Surrogate-model predictions for possibly hypothetical materials (not first-principles results).

Calculations on a Li_Ca center in tetragonal ordered Sr0.8Ca0.2O (I4/m) with ML-DD-RSH-CAM (remark: further charges may be stable) yield a transition level above valence band (0/-1) of 1.90 eV.

Calculations on S on As's site in IrAs3 (Im-3) with ML-HSE06 (remark: further charges may be stable) yield a transition level above valence band (0/-1) of 0.15 eV.

With ML-HSE06, we obtain for a C_O center in tetragonal Sn3O4 (P42/mbc) (remark: further charges may be stable) a transition level above valence band (0/-1) of 0.86 eV.

With ML-r2SCAN with HSE06 band edges, we obtain for Cu vacancy in FrK2Cu3As2 (R-3m) (remark: further charges may be stable) a transition level above valence band (0/-1) of 0.48 eV.